{"formula": "Bi2Se3O10(110) [C2/c] covered by RhSi(111) [P213]", "xc": "ML-r²SCAN+rVV10 with HSE06 band edges", "remark": "this method failed a lab check", "Schottky barrier to the conduction band [eV]": 1.36}
{"formula": "CaWO4(001) [I41/a] covered by ZrSi(001) [Cmcm], coincidence cell 2", "xc": "ML-r²SCAN+rVV10 with HSE06 band edges", "remark": "this method failed a lab check", "Schottky barrier to the conduction band [eV]": 0.70}
{"formula": "BiGaO3(100) [Pcca] covered by YbPd(111) [Pm-3m], coincidence cell 2", "xc": "ML-r²SCAN+rVV10 with HSE06 band edges", "remark": "this method failed a lab check", "Schottky barrier to the conduction band [eV]": 0.29}
{"formula": "AlGaN2(100) [Pmc21] [wurtzite (11-20)] covered by InTe(100) [Fm-3m], coincidence cell 2", "xc": "ML-r²SCAN+rVV10 with HSE06 band edges", "remark": "this method failed a lab check", "Schottky barrier to the conduction band [eV]": 1.97}